{"compound": "Tl4Ge8S3", "space_group": "R-3m, No. 166", "method": "ML-r²SCAN+rVV10", "hole mass [m_e]": 0.296}
{"compound": "Cu2HgSnTeS3", "space_group": "Cm, No. 8", "method": "ML-HSE06 with spin-orbit coupling where it matters, averaged at 300 K, over all directions", "mean hole mass in HSE06 [mₑ]": 0.61}